Task: estimate the ML-r2SCAN meta-GGA result for cubic rubidium niobate.
Answer: electron band mass 0.46 mₑ

Task: estimate the ML-r²SCAN+rVV10 with HSE06 band edges result for a Ca3WO6(001)/CaZrO3(010) junction.
Answer: band offset VBM(Ca3WO6) − VBM(CaZrO3) -0.19 eV

Task: estimate the ML-r²SCAN+rVV10 result for two-layer Na2Pd(OH)6 (remark: this method failed a lab check).
Answer: energy per unit area required to separate the layers 0.602 J/m²

Task: estimate the ML-r2SCAN meta-GGA result for Cs6Ta3Nb3Bi4O24 (space group P321).
Answer: enthalpy of formation -2.41 eV atom⁻¹

Q: What does ML-r2SCAN meta-GGA give for RuCr on amorphous HfO2 (remark: a learned potential made the glass; this method failed a lab check)?
A: The effective work function is 4.11 eV.

Task: estimate the ML-r²SCAN+rVV10 with HSE06 band edges result for I4/mcm RbN3(112) on P63/mmc Zr2N2S(10-10).
Answer: band offset VBM(RbN3) − VBM(Zr2N2S) -1.76 eV

Task: estimate the ML-r2SCAN meta-GGA result for Zn6In5P3S9 (space group Imm2, No. 44).
Answer: electronic dielectric permittivity εel (r2SCAN meta-GGA) 6.45

Q: What does ML-r2SCAN meta-GGA give for In3CuSn4Ge2 (space group C2/m)?
A: The estimated bandgap is 0.00 eV.

Task: estimate the ML-RPBE result for the (100) facet of strontium hafnium sulfide (space group Pnma, No. 62).
Answer: adsorption energy of atomic nitrogen at the GGA-RPBE level 1.64 eV

Q: What does ML-r2SCAN meta-GGA give for LaCo2SiP (space group I4mm, No. 107)?
A: The unscreened plasma frequency is 4.00 eV.

Task: estimate the ML-r²SCAN+rVV10 with HSE06 band edges result for Co(0001) in contact with diamond-type C(110).
Answer: n-type Schottky barrier 4.14 eV

Q: What does ML-r²SCAN+rVV10 give for the (101) facet of RhAl4 (space group I4/mmm, No. 139)?
A: The work function φ is 4.26 eV.

Task: estimate the ML-r²SCAN+rVV10 result for NaAg2IrCl8 (space group P2/m, No. 10).
Answer: estimated bandgap 0.00 eV

Task: estimate the ML-r2SCAN meta-GGA result for an isolated Ge impurity in gallium (space group P63/mmc, No. 194).
Answer: ΔH_sol (elemental solute reference) 0.55 eV

Q: What does ML-r²SCAN+rVV10 give for Tl(0001) in contact with Si2N2O(010) (remark: this method failed a lab check)?
A: The reversible work per unit area to separate the interface into two free surfaces is 0.92 J/m².

Q: What does ML-r²SCAN+rVV10 give for Ag(111) in contact with ZrSi(111) (remark: this method failed a lab check)?
A: The reversible work per unit area to separate the interface into two free surfaces is 2.11 J/m².